Output of a DFT surrogate for possibly hypothetical materials.

Compound; Symmetry; Case; Functional; Remark; Result
YScSb₆Se₁₂; R3c; -; ML-r²SCAN+rVV10; -; predicted band gap 1.03 eV
InAlP₂; I4̄2d; Nb_In defect; ML-HSE06; further charges may be stable; transition level above valence band (0/-1) 2.03 eV
Cu₆TaVSe₈; Aem2; -; ML-r2SCAN; -; static dielectric constant 7.5
SrY₃HfN₅; P3m1; -; ML-r2SCAN; -; formation energy -1.81 eV/atom
In₀.₆₈₇₅Ga₀.₃₁₂₅As₀.₄₃₇₅Sb₀.₅₆₂₅/In₀.₀₆₂₅Al₀.₉₃₇₅Sb heterostructure grown on GaSb(001); -; -; ML-HSE06 + spin-orbit coupling; this method failed a lab check; electron barrier from the first layer into the second 1.03 eV
Ta₂Ni/AlGaN₂ (0001̄); -; -; ML-r2SCAN; -; interface energy 1.02 J/m²
TiNi₂ZnAl₄; I4/mmm; -; ML-r2SCAN; -; predicted band gap 0.00 eV
Mg2SeTe; P-4m2; -; ML-r2SCAN; -; mean linear thermal expansion at 300 K 5.6 ppm/K
TiAl-terminated antiperovskite-structured Ti₃AlN (111) covered by Rh (111); -; -; ML-r²SCAN+rVV10; this method failed a lab check; work of separation 6.08 J/m²
cubic HfO₂ (111) on top of rhombohedral RbYS₂ (0001); -; -; ML-r²SCAN+rVV10 with HSE06 band edges; -; valence offset (film less substrate) -4.79 eV
CsK(ClO₄)₂; P2₁/m; (001) slab; ML-r2SCAN; -; ionization potential 7.52 eV
YAsO₄; Cmcm; -; ML-PBEsol+U; without LO-TO splitting; highest zone-center phonon 915 cm-1
amorphous Ge₃Te₄₂Se₅₅ (at.%); -; -; ML-r²SCAN+rVV10; a learned potential made the glass; Young's modulus 16.0 GPa
Mg5Au2Sn2; Cmce; (131) surface; ML-PBEsol; -; work function 3.93 eV
amorphous Hf₁₆B₆N₇₈ (at.%); -; -; ML-r2SCAN; a learned potential made the glass; formation energy -0.99 eV/atom
CaSn2P2; P-3; -; ML-HSE06; -; predicted band gap 0.56 eV
amorphous Si₀.₉Mg₀.₁O₁.₅₈N₀.₂₂; -; -; ML-r²SCAN+rVV10; a learned potential made the glass; density 2.41 g/cm³
Mn₂Sn₂Te₃; P2₁/c; (021) slab; ML-r²SCAN+rVV10; -; surface energy 0.45 J/m2
ZrO₂ covered by crystalline Mo₃Ir, with 2 O/nm² at the interface; -; -; ML-r2SCAN; "a learned potential made the glass; this method failed a lab check"; effective work function 4.26 eV
amorphous Ga₂O₃–HfO₂–ZrO₂–SnO₂ (47.1 mol% Ga₂O₃, 29.4 mol% HfO₂, 19.1 mol% ZrO₂, 4.4 mol% SnO₂); -; -; ML-r²SCAN with HSE06's shift; "a learned potential made the glass; this method failed a lab check"; predicted Tauc gap 4.32 eV
Sc₄Ga₄O₁₁; P1; -; ML-r²SCAN+rVV10; -; shear modulus 75 GPa
Pb in the Pt matrix (T = 550 K); -; -; ML-r2SCAN; -; free energy of segregation to grain boundaries -0.59 eV
La₅Sn₄; Pnma; -; ML-r2SCAN; -; predicted band gap 0.00 eV
CoMnAl₂O₆; R3; -; ML-r²SCAN+U; without LO-TO splitting; highest zone-center phonon 717 cm-1